{"compound": "amorphous B63Sr37 oxynitride with 44% N", "method": "ML-r2SCAN+rVV10", "remark": "a learned potential made the glass", "density ρ [g cm⁻³]": 3.32}
{"compound": "a-Ge0.07Se0.7S0.23", "method": "ML-r2SCAN+rVV10", "remark": "a learned potential made the glass", "density ρ [g cm⁻³]": 3.71}